Approximate values from a learned model for known or invented materials (not calculations).

* LaY2Rh3Al3 (Amm2): ML-r2SCAN Im ε_inter at ħω = 1 eV 38.4
* Ca3CeBi6Pb2O18 (I4/mmm): ML-r2SCAN estimated dE_g/d ln V 0.18 eV
* monoclinic LaLu3Sc4O12 (Pm, #6): ML-r2SCAN maximum piezoelectric strain constant in shear 3.7 pC/N
* tetragonal Ti2AuAl2 (P4/mbm, #127): ML-r2SCAN real part ε_1 of the complex permittivity for 633 nm light 3.9
* rhombohedral Be3Si2O7 (R32, #155): ML-r2SCAN estimated dE_g/d ln V -4.28 eV
* BaBe2Ti2O7 (Pmn21): ML-r2SCAN electron polaron mass 8.1 mₑ
* monoclinic DyPa2Tl4Cl17 (Cm, #8): ML-r²SCAN + spin-orbit coupling k-linear spin-splitting coefficient of the valence band 0.0963 eV Å
* monoclinic YZn12Ga3Co2 (Pm, #6): ML-r2SCAN Im ε_inter at ħω = 0.5 eV 76
* tetragonal HfVGa6 (P4/mmm, #123): ML-r2SCAN Im ε_inter at ħω = 1 eV 24.8
* TlLuP2S6 (P1), P vacancy, in the growth that favours it most: ML-r²SCAN with HSE06 band edges (remark: further charges may be stable) formation energy E_f of the defect with charge +1 for a Fermi level at the top of the valence band 0.48 eV
* monoclinic TlV8O12 (Cc, #9): ML-r²SCAN+U magnetization M 0.002 Bohr magnetons per atom
* monoclinic La2AgAl2 (C2/m, #12): ML-r2SCAN binding energy per atom relative to free atoms (SOC included) 3.94 eV atom⁻¹